compound; symmetry; case; functional; remark; result
ScPt3Mn2; P63/mmc; -; ML-r²SCAN; -; interband ε2 (2 eV) 20.1
Ga2SnS; I-42d; (001) surface; ML-r²SCAN; -; filled surface states above valence top 0.180 eV
Ba2TmB2O6Cl; P2_1/m; evaluated at temperature T = 300 K; ML-r²SCAN; -; lattice thermal conductivity (c) 1.19 W/(m K)
In4YGdSi3Ge3O21; Pm; -; ML-r²SCAN; -; Young's modulus 180 GPa
CuAu(101)/quartz-structured SiO2(0001); -; -; ML-r2SCAN+rVV10; this method failed a lab check; work of adhesion (at most twice the metal's surface energy) 0.317 J/m²
Ca4ZnGa3; P4/mmm; -; ML-r²SCAN; -; mean interband ε2 from 800 to 2500 nm 19.4
Ag4Nd3Cs3Te7Se5; P-1; -; ML-r²SCAN; -; Young's modulus 37.8 GPa
amorphous silicon-boron (34 at.% Si and 66 at.% B, density 2.507 g/cm³); -; -; ML-r2SCAN+rVV10; "a learned potential made the glass; the potential biases the coordination"; mean coordination 5.2